Estimated by a model fitted to DFT

quartz-type GeO2, one Li atom in an interstitial position and an extra Co atom between lattice sites on neighbouring sites
functional: ML-HSE06
pair binding energy at total charge 0: 1.71 eV